Os(0001)/SiO2(100) (rutile type) interface / ML-r2SCAN+rVV10 with HSE06 band edges / electron injection barrier: 3.04 eV
Cd(0001)/ZrO2-terminated cubic perovskite-type BaZrO3(001) interface / ML-r2SCAN+rVV10 with HSE06 band edges / electron injection barrier: 1.56 eV
Tl(0001)/ilmenite-type MgTiO3(0001) interface / ML-r2SCAN+rVV10 with HSE06 band edges / electron injection barrier: 1.63 eV
Mo(110)/scheelite-type PbWO4(101) interface / ML-r2SCAN+rVV10 with HSE06 band edges / electron injection barrier: 1.41 eV
Tl(0001)/olivine-type BeAl2O4(100) interface / ML-r2SCAN+rVV10 with HSE06 band edges / electron injection barrier: 4.76 eV
Ni(001)/lithiophosphate-type Li3PO4(010) interface / ML-r2SCAN+rVV10 with HSE06 band edges / electron injection barrier: 4.11 eV
Cd(0001) on B2O3(01−11) (trigonal boria structure) / ML-r2SCAN+rVV10 with HSE06 band edges / electron injection barrier: 2.60 eV
Nb(110)/zircon-type ZrSiO4(100) interface / ML-r2SCAN+rVV10 with HSE06 band edges / electron injection barrier: 1.73 eV
Pd(111)/GeO2(110) (rutile type) interface / ML-r2SCAN+rVV10 with HSE06 band edges / electron injection barrier: 0.92 eV
Al3Sc(111)/scheelite-type LiYF4(101) interface / ML-r2SCAN+rVV10 with HSE06 band edges / electron injection barrier: 3.40 eV
Ag(001)/SiO2(001) (α-cristobalite type) interface / ML-r2SCAN+rVV10 with HSE06 band edges / electron injection barrier: 3.43 eV
Zn(0001) on ZrO2-ended BaZrO3(001) (cubic perovskite structure) / ML-r2SCAN+rVV10 with HSE06 band edges / electron injection barrier: 1.59 eV